Formula & Functional & Gibbs free energy of grain boundary segregation [eV] \\
\hline
palladium containing dissolved strontium at 750 kelvin & ML-DFT (r2SCAN) & -1.0 \\
rhodium containing dissolved ruthenium at 650 kelvin & ML-DFT (r2SCAN) & -0.1 \\
tungsten containing dissolved mercury at 600 kelvin & ML-DFT (r2SCAN) & -1.8 \\
Mn solute in hcp Co at 650 K & ML-DFT (r2SCAN) & -0.2 \\
cobalt containing dissolved tin at 750 kelvin & ML-DFT (r2SCAN) & -0.6 \\
tantalum containing dissolved aluminum at 400 kelvin & ML-DFT (r2SCAN) & -0.6 \\
ruthenium containing dissolved chromium at 900 kelvin & ML-DFT (r2SCAN) & -0.2 \\
aluminum containing dissolved phosphorus at 900 kelvin & ML-DFT (r2SCAN) & -0.6 \\
aluminum containing dissolved mercury at 650 kelvin & ML-DFT (r2SCAN) & -0.4 \\
B solute in hcp Co at 550 K & ML-DFT (r2SCAN) & -1.3 \\
tungsten containing dissolved barium at 500 kelvin & ML-DFT (r2SCAN) & -3.1 \\
titanium containing dissolved niobium at 500 kelvin & ML-DFT (r2SCAN) & -0.3 \\
As in Cu at 800 K & ML-DFT (r2SCAN) & -0.6 \\
Tl in Al at 800 K & ML-DFT (r2SCAN) & -0.7 \\
titanium containing dissolved hafnium at 850 kelvin & ML-DFT (r2SCAN) & -0.1 \\
molybdenum containing dissolved beryllium at 650 kelvin & ML-DFT (r2SCAN) & -1.4 \\
silver containing dissolved zinc at 400 kelvin & ML-DFT (r2SCAN) & -0.1 \\
copper containing dissolved manganese at 450 kelvin & ML-DFT (r2SCAN) & -0.2 \\
tantalum containing dissolved bismuth at 800 kelvin & ML-DFT (r2SCAN) & -0.7 \\
copper containing dissolved tellurium at 900 kelvin & ML-DFT (r2SCAN) & -0.9 \\
palladium containing dissolved indium at 650 kelvin & ML-DFT (r2SCAN) & -0.1 \\
nickel containing dissolved iodine at 800 kelvin & ML-DFT (r2SCAN) & -1.3 \\
palladium containing dissolved silicon at 500 kelvin & ML-DFT (r2SCAN) & -0.9 \\
platinum containing dissolved indium at 550 kelvin & ML-DFT (r2SCAN) & -0.2 \\
titanium containing dissolved magnesium at 800 kelvin & ML-DFT (r2SCAN) & -0.2 \\
nickel containing dissolved germanium at 450 kelvin & ML-DFT (r2SCAN) & -0.4 \\
palladium containing dissolved indium at 600 kelvin & ML-DFT (r2SCAN) & -0.1 \\
Tc in Ag at 600 K & ML-DFT (r2SCAN) & 0.0 \\
Sn in Cu at 450 K & ML-DFT (r2SCAN) & -0.6 \\
aluminum containing dissolved thallium at 400 kelvin & ML-DFT (r2SCAN) & -0.8 \\
rhodium containing dissolved ruthenium at 500 kelvin & ML-DFT (r2SCAN) & -0.1 \\
O in Pt at 400 K & ML-DFT (r2SCAN) & -0.6 \\